- Rb₂NaAg₃IrTe₆ (R-3m): ML-HSE06 predicted band-gap energy 0.00 eV
- Ca₃Fe₄Nb₆O₂₄ (F-43m): ML-HSE06 predicted band-gap energy 3.11 eV
- Na₂BaBr₄ (Imm2): ML-HSE06 predicted band-gap energy 5.32 eV
- NbO2F (Imma): ML-HSE06 predicted band-gap energy 3.51 eV
- Zr₂WO₇ (P1): ML-HSE06 predicted band-gap energy 3.75 eV
- BaMg2VF8 (P2/m): ML-HSE06 predicted band-gap energy 3.69 eV
- Eu10Ge3Pt2S20 (P-1): ML-HSE06 predicted band-gap energy 0.76 eV
- CaBiPbSF7 (Fm-3m): ML-HSE06 predicted band-gap energy 4.16 eV